ML-r²SCAN+rVV10 predicts that a film of cubic SrF₂ (111) on spinel ZnAl₂S₄ (100) (remark: this method failed a lab check) has an ideal work of separation of 0.67 J m⁻².
ML-r²SCAN gives Mg3W3Bi (R-3m) a bulk modulus K of 91 GPa.
an ML model of a dielectric-dependent hybrid with spin–orbit coupling predicts that the KNbO₃–AgNbO₃ heterointerface grown on KNbO₃(001) (remark: this method failed a lab check) has a hole barrier from the first layer into the second layer of -0.66 eV.
ML-r²SCANh gives AlGaGe₃N₄ (P1) (remark: without LO-TO splitting) a highest-frequency Γ mode without LO–TO splitting of 778 cm⁻¹.
ML-r²SCAN+rVV10 with HSE06 band edges predicts that Pm-3m ZrRh3(100) on I41/a SrZnF4(001) (remark: this method failed a lab check) has a φ_Bn of 1.65 eV.
ML-r²SCAN+rVV10 with HSE06 band edges gives the Pd (001)/polar orthorhombic hafnia-type HfO₂ (110) interface a φ_Bn of 3.43 eV.
ML-r²SCAN+U gives RbScFeO₃ (Cmcm) an electron effective mass of 0.91 m_0.
ML-r²SCAN+rVV10 predicts that MgZn₂CdTe₄ (I4̄2d) (remark: without LO-TO splitting) has a highest-frequency Γ mode without LO–TO splitting of 267 cm⁻¹.
ML-r²SCAN+rVV10 gives YRuSi (Pnma) a bulk modulus K of 140 GPa.
ML-r²SCAN+rVV10 gives a-Al₀.₇₃P₀.₂₁Si₀.₀₆O₁.₇₄ (remark: a learned potential made the glass) an energy of formation from the elements of -3.01 eV per atom.
ML-r²SCAN predicts that MgRuRh₄Al₂ (P4/mmm) has a formation energy of -0.68 eV per atom.
ML-r²SCAN predicts that the a-ZrO₂–Rh₃Cr interface, with 4.5 interfacial O atoms per nm² (remark: a learned potential made the glass; this method failed a lab check) has an effective work function of the metal on the dielectric of 5.00 eV.